{"formula": "Ga2CdNa2Se6", "sg": "Cm, monoclinic", "xc": "ML-r2SCAN+rVV10", "Young's modulus [GPa]": 31}
{"formula": "ZrNd2O5", "sg": "Cmcm, orthorhombic", "case": "T/K = 300", "xc": "ML-r²SCAN", "median speed (heat carriers) [km/s]": 2.9}
{"formula": "RuZn12Cd3Se16", "sg": "I-42m, tetragonal", "xc": "ML-HSE", "birefringence": 0.02}
{"formula": "La2O2Se", "sg": "P-3m1, trigonal", "case": "Pm-on-La substitution", "xc": "ML-r2SCAN with HSE06 band edges", "remark": "further charges may be stable; 4f levels left out", "transition level below conduction band (+1/0) [eV]": 3.3}